Rough figures, taken from calculations and perturbed at random

When Li on Zn's site next to Zn on Ga's site in InGaZnO4 in P2/m (an ordered alloy) is calculated with approximate HSE06 hybrid DFT, the complex binding energy (> 0 is attractive) for neutral pair from neutral constituents is -0.34 eV.

We ran approximate HSE06 hybrid DFT on interstitial C next to interstitial C in 4H-SiC in P63mc and found that its complex binding energy (> 0 is attractive) for C_i^• + C_i^• ⇌ (C_i-C_i)^•• is 3.4 eV.